KTaO$_{3}$–NaSbO$_{3}$ heterointerface (substrate: SrTiO$_{3}$(001)) by an ML model of a dielectric-dependent hybrid + spin-orbit coupling (remark: this method failed a lab check) → conduction band lineup (second layer measured from the first layer) -1.04 eV
β-Al$_{0.5}$In$_{0.25}$Ga$_{1.25}$O$_{3}$–β-(Al$_{0.375}$Ga$_{0.625}$)$_{2}$O$_{3}$ heterointerface (substrate: β-AlIn$_{0.5}$Ga$_{0.5}$O$_{3}$(001)) by an ML model of a dielectric-dependent hybrid + spin-orbit coupling (remark: this method failed a lab check) → conduction band lineup (second layer measured from the first layer) 0.39 eV
PbZr$_{0.5}$Ti$_{0.5}$O$_{3}$–LaScO$_{3}$ heterointerface (substrate: SrHf$_{0.5}$Ti$_{0.5}$O$_{3}$(001)) by an ML model of a dielectric-dependent hybrid + spin-orbit coupling (remark: this method failed a lab check) → conduction band lineup (second layer measured from the first layer) 2.16 eV
β-Ga2Te3/β-Al0.5In0.25Ga1.25O3 on β-Al1.25Ga0.75O3(010) by an ML model of a dielectric-dependent hybrid + spin-orbit coupling (remark: this method failed a lab check) → conduction band lineup (second layer measured from the first layer) 0.71 eV
β-AlIn$_{0.5}$Ga$_{0.5}$O$_{3}$–β-Al$_{0.5}$In$_{0.5}$GaO$_{3}$ heterointerface (substrate: β-Al$_{1.25}$In$_{0.5}$Ga$_{0.25}$O$_{3}$($\bar{2}$01)) by an ML model of a dielectric-dependent hybrid + spin-orbit coupling (remark: this method failed a lab check) → conduction band lineup (second layer measured from the first layer) -0.18 eV
β-Al0.75In0.5Ga0.75O3/β-Al0.25In0.25Ga1.5O3 on β-Al1.25In0.25Ga0.5O3(001) by an ML model of a dielectric-dependent hybrid + spin-orbit coupling (remark: this method failed a lab check) → conduction band lineup (second layer measured from the first layer) 0.00 eV
AgTaO$_{3}$–KNb$_{0.25}$Sb$_{0.75}$O$_{3}$ heterointerface (substrate: SrTiO$_{3}$(001)) by an ML model of a dielectric-dependent hybrid + spin-orbit coupling (remark: this method failed a lab check) → conduction band lineup (second layer measured from the first layer) -0.81 eV
Sr$_{0.5}$Ca$_{0.5}$Zr$_{0.75}$Hf$_{0.25}$O$_{3}$–LaGaO$_{3}$ heterointerface (substrate: SrTiO$_{3}$(001)) by an ML model of a dielectric-dependent hybrid + spin-orbit coupling (remark: this method failed a lab check) → conduction band lineup (second layer measured from the first layer) -0.01 eV
Ba$_{0.5}$Ca$_{0.5}$Hf$_{0.25}$Sn$_{0.75}$O$_{3}$–Sr$_{0.5}$Pb$_{0.5}$SnO$_{3}$ heterointerface (substrate: PbSnO$_{3}$(001)) by an ML model of a dielectric-dependent hybrid + spin-orbit coupling (remark: this method failed a lab check) → conduction band lineup (second layer measured from the first layer) -0.72 eV
β-Al0.75In0.5Ga0.75O3/β-Al1.25Ga0.75O3 on β-Al0.5Ga1.5O3(−201) by an ML model of a dielectric-dependent hybrid + spin-orbit coupling (remark: this method failed a lab check) → conduction band lineup (second layer measured from the first layer) 0.93 eV
β-(In$_{0.25}$Ga$_{0.75}$)$_{2}$O$_{3}$–β-Al$_{1.5}$In$_{0.25}$Ga$_{0.25}$O$_{3}$ heterointerface (substrate: β-Al$_{1.25}$In$_{0.5}$Ga$_{0.25}$O$_{3}$(001)) by an ML model of a dielectric-dependent hybrid + spin-orbit coupling (remark: this method failed a lab check) → conduction band lineup (second layer measured from the first layer) 1.17 eV
β-Al$_{0.75}$In$_{0.25}$GaO$_{3}$–β-Al$_{1.25}$In$_{0.25}$Ga$_{0.5}$O$_{3}$ heterointerface (substrate: β-Al$_{0.75}$In$_{0.25}$GaO$_{3}$($\bar{2}$01)) by an ML model of a dielectric-dependent hybrid + spin-orbit coupling (remark: this method failed a lab check) → conduction band lineup (second layer measured from the first layer) 0.25 eV
Ba0.5Sr0.5HfO3/SrTiO3 on BaSnO3(001) by an ML model of a dielectric-dependent hybrid + spin-orbit coupling (remark: this method failed a lab check) → conduction band lineup (second layer measured from the first layer) -2.00 eV
SrTiO$_{3}$–K$_{0.5}$Ag$_{0.5}$NbO$_{3}$ heterointerface (substrate: PbTiO$_{3}$(001)) by an ML model of a dielectric-dependent hybrid + spin-orbit coupling (remark: this method failed a lab check) → conduction band lineup (second layer measured from the first layer) -0.61 eV
β-Al1.5In0.25Ga0.25O3/β-Al0.25In0.25Ga1.5O3 on β-Ga2O3(−201) by an ML model of a dielectric-dependent hybrid + spin-orbit coupling (remark: this method failed a lab check) → conduction band lineup (second layer measured from the first layer) -0.88 eV
Ba$_{0.5}$Sr$_{0.5}$TiO$_{3}$–PbHf$_{0.25}$Ti$_{0.75}$O$_{3}$ heterointerface (substrate: Na$_{0.5}$Ag$_{0.5}$Ta$_{0.5}$Nb$_{0.5}$O$_{3}$(001)) by an ML model of a dielectric-dependent hybrid + spin-orbit coupling (remark: this method failed a lab check) → conduction band lineup (second layer measured from the first layer) 0.00 eV
Ba0.5Pb0.5TiO3/SrTiO3 on PrScO3(001) by an ML model of a dielectric-dependent hybrid + spin-orbit coupling (remark: this method failed a lab check) → conduction band lineup (second layer measured from the first layer) 0.23 eV
KTa$_{0.5}$Sb$_{0.5}$O$_{3}$–LaAl$_{0.5}$Sc$_{0.5}$O$_{3}$ heterointerface (substrate: SrSnO$_{3}$(001)) by an ML model of a dielectric-dependent hybrid + spin-orbit coupling (remark: this method failed a lab check) → conduction band lineup (second layer measured from the first layer) 1.79 eV
SrSnO$_{3}$–CaZrO$_{3}$ heterointerface (substrate: BaSnO$_{3}$(001)) by an ML model of a dielectric-dependent hybrid + spin-orbit coupling (remark: this method failed a lab check) → conduction band lineup (second layer measured from the first layer) 2.16 eV
SrTiO$_{3}$–BaZrO$_{3}$ heterointerface (substrate: Ba$_{0.5}$Sr$_{0.5}$ZrO$_{3}$(001)) by an ML model of a dielectric-dependent hybrid + spin-orbit coupling (remark: this method failed a lab check) → conduction band lineup (second layer measured from the first layer) 1.44 eV
β-(Al$_{0.625}$Ga$_{0.375}$)$_{2}$O$_{3}$–β-(Al$_{0.25}$Ga$_{0.75}$)$_{2}$O$_{3}$ heterointerface (substrate: β-Al$_{1.5}$In$_{0.5}$O$_{3}$($\bar{2}$01)) by an ML model of a dielectric-dependent hybrid + spin-orbit coupling (remark: this method failed a lab check) → conduction band lineup (second layer measured from the first layer) -0.69 eV
BaTiO$_{3}$–LaSc$_{0.75}$Lu$_{0.25}$O$_{3}$ heterointerface (substrate: NdGaO$_{3}$(001)) by an ML model of a dielectric-dependent hybrid + spin-orbit coupling (remark: this method failed a lab check) → conduction band lineup (second layer measured from the first layer) 3.02 eV
BaTiO$_{3}$–K$_{0.5}$Na$_{0.5}$SbO$_{3}$ heterointerface (substrate: KNbO$_{3}$(001)) by an ML model of a dielectric-dependent hybrid + spin-orbit coupling (remark: this method failed a lab check) → conduction band lineup (second layer measured from the first layer) -1.86 eV
β-Al1.5Ga0.5O3/β-Al0.5In0.5GaO3 on β-Ga2O3(001) by an ML model of a dielectric-dependent hybrid + spin-orbit coupling (remark: this method failed a lab check) → conduction band lineup (second layer measured from the first layer) -1.29 eV